{"formula": "film of PtBi2 on ZnS(001)", "xc": "ML-r2SCAN with HSE06 band edges", "remark": "this method failed a lab check", "barrier height Φ_Bn [eV]": 1.62}
{"formula": "Nb6ReN7", "sg": "P-3m1, No. 164", "xc": "ML-r2SCAN", "E_form [eV/atom]": -1.04}
{"formula": "CuScSnSe4", "sg": "I-4, No. 82", "case": "for T = 300 K", "xc": "ML-r2SCAN+rVV10", "k_L (no isotope scattering) [W/m·K]": 2.10}
{"formula": "K3LaLu2Sn3O9", "sg": "I-42m, No. 121", "xc": "ML-r2SCAN", "static ε_r": 13.9}
{"formula": "Rb3TaO4", "sg": "I-42m, No. 121", "xc": "ML-r2SCAN", "electron effective mass [m₀]": 0.54}
{"formula": "amorphous C56Y44 oxide", "xc": "ML-r2SCAN+rVV10", "remark": "a learned potential made the glass", "Young's modulus E [GPa]": 78}
{"formula": "Na2Si3O7·H2O", "sg": "P21/c", "case": "(001) surface", "xc": "ML-r2SCAN", "VBM depth below vacuum [eV]": 6.55}
{"formula": "K3Zn2Cd2Cl2F9", "sg": "I4/mmm, No. 139", "case": "(211)-oriented surface", "xc": "ML-RPBE", "H adsorption energy (RPBE) [eV]": 0.53}
{"formula": "Ti4In3", "sg": "P6_3/m, No. 176", "xc": "ML-r2SCAN", "E_form [eV/atom]": -0.19}
{"formula": "Ag3S", "sg": "Pmmn, No. 59", "case": "(001)-oriented surface", "xc": "ML-r2SCAN", "E_surf [J/m^2]": 0.43}
{"formula": "film of BiTaO4(100) (Pnna) on ZnSiN2(100) (Pna2_1), lattice match 4", "xc": "ML-r2SCAN+rVV10 with HSE06 band edges", "valence band discontinuity ΔE_v (positive if higher in BiTaO4) [eV]": -0.99}
{"formula": "Co5YSn2", "sg": "I4/mcm, No. 140", "case": "(111)-oriented surface", "xc": "ML-r2SCAN", "E_surf [J/m^2]": 1.36}
{"formula": "Sc2Cu2Al", "sg": "P4/mbm, No. 127", "case": "(201)-oriented surface", "xc": "ML-LDA", "WF [eV]": 3.96}
{"formula": "FePdZn2", "sg": "P4/mmm, No. 123", "case": "(102)-oriented surface", "xc": "ML-PBEsol", "E_surf [J/m^2]": 1.66}
{"formula": "amorphous Zr0.39Al0.33Si0.28O1.835", "xc": "ML-r2SCAN+rVV10", "remark": "a learned potential made the glass", "Young's modulus E [GPa]": 113}
{"formula": "K3Nb3AgBiO11", "sg": "C2/m, No. 12", "xc": "ML-r2SCAN", "hole effective mass m_p* [m₀]": 4.7}
{"formula": "Ca3Ni2O6", "sg": "R-3c", "xc": "ML-r2SCAN+U", "B_0 [GPa]": 138}
{"formula": "ScAl3(100) (Pm-3m) on a BaNb4O6(001) (P4/mmm) substrate", "xc": "ML-r2SCAN+rVV10", "remark": "this method failed a lab check", "ideal work of separation (W_sep) [J/m^2]": 1.83}
{"formula": "2L-CoOsS4", "xc": "ML-r2SCAN+rVV10", "remark": "this method failed a lab check", "work of adhesion (W_ad) [J/m^2]": 0.613}
{"formula": "Nb3Pd", "sg": "P-3c1, No. 165", "case": "(11-20)-oriented surface", "xc": "ML-r2SCAN+rVV10", "WF [eV]": 4.45}
{"formula": "W2B on Ge(001)", "xc": "ML-r2SCAN with HSE06 band edges", "remark": "this method failed a lab check", "barrier height Φ_Bn [eV]": 0.56}
{"formula": "Ba2Hf3O8", "sg": "C2/m, No. 12", "case": "for T = 300 K", "xc": "ML-r2SCAN", "k_L (no isotope scattering) [W/m·K]": 5.4}
{"formula": "Cs2Zn9Sn2HgP10", "sg": "P1", "case": "(1-10) surface", "xc": "ML-r2SCAN+rVV10", "E_surf [J/m^2]": 0.67}
{"formula": "CsTeCl6", "sg": "R-3m", "xc": "ML-r2SCAN+rVV10", "predicted electronic band gap [eV]": 0.00}